* 1L α-In$_{2}$Se$_{3}$ (tetrahedral In down)/Pd(111) interface: ML-r2SCAN+rVV10 unrelaxed work of separation 1.19 J/m²
* I41md NbAs(001) on Fd-3m Ge(110): ML-r2SCAN+rVV10 (remark: this method failed a lab check) work of separation 3.28 J/m²